Estimates, from a fitted model

Columns: ML-estimated melting point [kelvins]; ML-estimated thermal conductivity [W/(m K)]; ML-estimated formation enthalpy [eV/atom]; ML-estimated Debye temperature [kelvins]
Ti₃Ge₂C: 2100, 24.3, -0.80, 560
SrSnCu₂: 1200, 26.1, -0.31, 240
Rb₄HgSb₂: 860, 0.81, -0.50, 120
LuRhC₂: 1900, 17.1, -0.45, 390
Cs₂LaCl₅: 1000, 0.69, -2.56, 170
ScIr₃: 2300, 37.9, -0.62, 320
K₂C₃Se₂N₃: 420, 1.56, -0.13, 170
Mg₁.₁₁Tm₀.₀₀₁W₀.₈₈₉O₄: 1800, 4.46, -2.64, 480
Pr₆AsCl₃O₁₀: 1900, 1.94, -3.27, 330
Ba₂Mn(BO₃)₂ (C2/m, no. 12): 1500, 2.50, -2.92, 370
TiRu₂: 2000, 14.0, -0.33, 370
Sn₂GeF₆ (P2₁/c, no. 14): 510, 1.13, -2.26, 170
BaZn3O4: 1800, 2.95, -2.09, 370
ZrCoGe: 1900, 7.1, -0.76, 410
La4H4Co: 1100, 3.15, -0.48, 230
Ti₄In₂O₁₁: 1900, 3.88, -2.87, 550
CaNiSn: 1300, 16.4, -0.51, 280
BeTl3I4Br: 610, 0.297, -0.72, 98
CeGa₅: 1100, 16.0, -0.42, 290
Ti₀.₀₃Nb₀.₉₇C₀.₉₄: 3700, 55, -0.72, 780
K₃NdF₆: 1300, 1.78, -3.54, 280
EuCr₄O₇: 2100, 3.81, -2.56, 530
Pd2TeS5: 840, 3.92, -0.23, 220
Ti0.85Mn2.15 (P63/mmc): 1600, 8.4, -0.27, 450
Li₈GeS₆: 1200, 3.01, -1.33, 420
LaRu₅: 1900, 16.2, 0.01, 280
Cs5Li6(BS2)11: 860, 1.89, -0.98, 210
In₃VO₇: 1600, 2.26, -2.04, 410
Cs3EuCl6: 970, 0.88, -2.38, 130
Zr₃Pt: 1800, 8.4, -0.68, 240
SbBr₂Cl: 370, 0.55, -0.76, 120
PtPb₂ (I4/mcm, no. 140): 880, 20.6, -0.24, 150